Machine-learning estimates, not calculations

tetragonal GeO2, complex of F at an interstitial site and an extra Li atom between lattice sites at nearest-neighbour separation
functional: estimated HSE06
remark: shallow levels aren't counted
charge transition level (+1/0) below the conduction band minimum: 3.06 eV

monoclinic ZrO2 in P21/c, nearest-neighbor pair of Si at a Zr site and S at an O site
functional: ML-HSE06
remark: shallow levels aren't counted
transition level below conduction band (+4/+2): 3.4 eV

In0.5Ga0.5As, with In and Ga in alternate (001) planes (the real alloy is mostly random), vacancy left by a missing As atom in the first coordination shell of Se at a site normally held by As
functional: ML-predicted HSE06
remark: shallow levels aren't counted
energy of the +2/0 transition below the conduction band bottom: 0.04 eV

monoclinic HfO2, Y on Hf's site next to interstitial N
functional: surrogate HSE06
remark: shallow levels aren't counted
transition level below conduction band (0/-1): 2.87 eV

Hf0.5Zr0.5O2 in hafnia's polar orthorhombic form, with Hf and Zr in alternate (001) planes, C_Zr-H_i pair
functional: ML-HSE06
remark: shallow levels aren't counted
transition level below conduction band (+2/+1): 4.86 eV

hexagonal La2O3 in P-3m1, N_O-S_O pair
functional: ML-predicted HSE06
remark: shallow levels aren't counted
E_C − ε(+5/+3): 3.65 eV

α-Al2O3, Ti atom occupying an Al site paired with a Cr atom at an interstitial site
functional: ML-HSE06
remark: shallow levels aren't counted
0/-1 level below the conduction band minimum: 1.86 eV

silicon, complex of substitutional Ag on the Si site and a single Zn atom replacing Si at nearest-neighbour separation
functional: surrogate HSE06
remark: shallow levels aren't counted
charge transition level (+1/0) below the conduction band minimum: 1.05 eV

rutile TiO2, Te replacing an O atom next to Y replacing a Ti atom
functional: estimated HSE06
remark: shallow levels aren't counted
transition level below conduction band (+3/+1): 2.27 eV

h-BN in P63/mmc, nearest-neighbour pair of Mn on the B sublattice and C substituting for N
functional: estimated HSE06
remark: shallow levels aren't counted
ε(0/-1) measured down from the conduction band edge: 2.41 eV

ZrSiO4 in I41/amd, Li on Zr's site next to interstitial H
functional: ML-HSE06
remark: shallow levels aren't counted
ε(0/-2) measured down from the conduction band edge: 5.1 eV

zinc-blende GaAs in F-43m, Br on the As sublattice and the O-on-As substitution on neighbouring sites
functional: ML-estimated HSE06
remark: shallow levels aren't counted
distance of the +1/-1 level below the conduction band: 0.01 eV

α-quartz SiO2, nearest-neighbor pair of a P atom occupying a Si site and Ga replacing an O atom
functional: ML-estimated HSE06
remark: shallow levels aren't counted
transition level below conduction band (+2/+1): 5.5 eV

MgO in Fm-3m, first-neighbour pair formed by B on the Mg sublattice and Sb at a site normally held by Mg
functional: ML-estimated HSE06
remark: shallow levels aren't counted
energy of the -1/-2 transition below the conduction band bottom: 0.25 eV

4H-SiC, substitutional Ta on the Si site and Se occupying one Si site side by side
functional: ML-HSE06
remark: shallow levels aren't counted
0/-1 transition level relative to the CBM (downward): 0.27 eV

beta-Ga2O3 in C2/m, extra, interstitial C atom beside substitutional Si on the Ga sublattice
functional: ML-estimated HSE06
remark: shallow levels aren't counted
transition level below conduction band (+3/+2): 2.05 eV